A machine-learned model estimated all of the following values to approximate the stated functional; they are not calculations or measurements. Some random noise has been added.

The E_bind (neutral pair from neutral constituents, positive = bound) obtained with surrogate HSE06 for the sulfur-arsenic pair (S_i–As_O) in MgO is 1.0 eV.
For interstitial F next to interstitial Li in CuAu-I ordered InGaAs2 (P-4m2, an ordered alloy), surrogate HSE06 gives the association energy (positive = bound) for neutral pair from neutral constituents as about 0.88 eV.
With surrogate HSE06, the pair binding energy (neutral pair from neutral constituents, positive means attraction) for Mn on the Zn site next to F on the S site (Mn_Zn–F_S) in cubic zinc sulphide is 0.83 eV.
For a system consisting of La on Zn's site next to Sb on S's site in zinc-blende ZnS (F-43m), the surrogate HSE06 binding energy (positive if they attract) (between neutral defects) is about 2.4 eV.
For the association energy (neutral pair from neutral constituents, isolated defects minus complex) of a Bi atom occupying a C lattice site complexed with an O atom occupying a C lattice site in zinc-blende silicon carbide, surrogate HSE06 yields 0.1 eV.
We consider a pair made of interstitial Mn and a P atom occupying a Se lattice site in 2H-WSe2, for which the surrogate HSE06 binding energy of the complex for neutral pair from neutral constituents (isolated defects minus complex) is 1.9 eV.
The surrogate HSE06 result for the binding energy Eb (> 0 is attractive) for neutral pair from neutral constituents of As-site N complexed with an interstitial Ag atom in zinc blende gallium(III) arsenide (No. 216) is 0.5 eV.
For the binding energy of the complex for neutral defects (positive = bound) of the Ge–Zn complex (Ge_N–Zn_i) in sinoite (Si2N2O), surrogate HSE06 yields about 5.0 eV.
With exchange and correlation described by surrogate HSE06, the pair binding energy for neutral pair from neutral constituents (energy cost of separating the pair) for Co on Ti's site next to interstitial B in rutile TiO2 (P42/mnm) is 3.8 eV.
The binding energy (positive if they attract) (between neutral defects) that surrogate HSE06 assigns to a B–Mo defect pair (B_i–Mo_i) in 2H-AlN is about 2.1 eV.
Evaluating the binding energy (positive if they attract) (between neutral defects) for Bi on O's site next to Mn on Sc's site in cubic Sc2O3 (Ia-3) with surrogate HSE06 gives about 2.0 eV.
Based on surrogate HSE06, the association energy (energy released on pairing) for neutral pair from neutral constituents for a Taᵢ-Agᵢ pair in theta-Al₂O₃ is estimated at -0.2 eV.
The binding energy (positive means attraction) for neutral defects obtained with surrogate HSE06 for molybdenum at an interstitial site next to an oxygen-site vacancy in zircon-type ZrSiO4 is about 3.2 eV.
Checked the surrogate HSE06 binding energy E_b (positive = bound) for neutral pair from neutral constituents for the P-Ru pair (P_{O}–Ru_{Cu}) in cuprite red copper oxide and got 2.0 eV.
[surrogate HSE06] The E_b (neutral pair from neutral constituents, energy released on pairing) for Se on As's site next to interstitial B in zinc-blende AlAs (F-43m) is 0.5 eV.
Density functional theory with surrogate HSE06 puts the pairing energy for neutral defects (> 0 is attractive) for the V_Cu-Pd_Cu complex in cuprite (Cu2O) at about 1.38 eV.
When a S vacancy defect complexed with Bi at the S position (VS–BiS) in 2H-molybdenum disulfide is treated with surrogate HSE06, the binding energy Eb (positive means attraction) for neutral defects is about 0.8 eV.
Result for a defect pair of a S substitutional on O and a vanadium substitutional on Si in sinoite (Si2N2O), surrogate HSE06 level, association energy (> 0 is attractive) for neutral pair from neutral constituents: 0.6 eV.
